Values estimated by a neural network for materials that may not exist (not calculations).

ML-r2SCAN gives Mn4VSn9Pd3Pt3 (space group I4/m) a ħω_p of 3.28 eV.
ML-r²SCAN+rVV10 predicts that a Vac(S)⁰ center in K₅SbS (space group P4/mmm, No. 123) (S-rich limit) has an energy of formation of 4.49 eV.
ML-r²SCAN+rVV10 gives the tetragonal PrSF (001)/TiO₂ (101) (I4₁/amd) interface, lattice match 2 (remark: this method failed a lab check) a separation work of 0.61 J/m2.
ML-r²SCAN+rVV10 predicts that melt-quenched amorphous As–Sb–Se (41 at.% As, 10 at.% Sb and 49 at.% Se) (remark: a learned potential made the glass) has an elastic modulus (E) of 17.0 GPa.
ML-HSE06 + SOC gives the GaAs₁₋ₓSbₓ (x = 0.3125)/AlP₁₋ₓSbₓ (x = 0.5) heterojunction on a (001) GaP substrate (remark: this method failed a lab check) a conduction band discontinuity ΔEc (positive if higher in AlP₀.₅Sb₀.₅) of -0.49 eV.
ML-HSE06 gives a Va(O) center in Sn₃VMo₃SbO₁₆ (space group Pm, No. 6) (remark: further charges may be stable) an ε(0/+) − Ev of 2.38 eV.
ML-r2SCAN gives NbIr₃ deposited on GaP (001) an interfacial energy σ of 1.01 J/m2.
ML-r²SCAN+U gives the scandium tungsten oxide Sc₇W₃O₂₀ (space group P2₁2₁2, No. 18) (absolute temperature 300 K) an isotopically pure κph of 2.96 W m⁻¹ K⁻¹.